Machine-learning estimates, not calculations

Compound & Theory & Remark & Ideal work of separation (W_sep) [J/m2] \\
\hline
lithium orthoniobate (110) [I-43m] deposited on thorium tetrachloride (101) [I4₁/amd] & surrogate r2SCAN+rVV10 & - & 0.78 \\
trititanium aluminide (10-10) [P6₃/mmc] deposited on silver gallium telluride (110) [I-42d] & surrogate r2SCAN+rVV10 & this method failed a lab check: work of separation & 2.21 \\
SrCeN₂(10-14) [R-3m] deposited on Y₃TaO₇(100) [C222₁] & surrogate r2SCAN+rVV10 & - & 1.44 \\
Hf₂Ge(101) [I4/mcm] deposited on osmium(10-11) [P6₃/mmc] & surrogate r2SCAN+rVV10 & - & 4.92 \\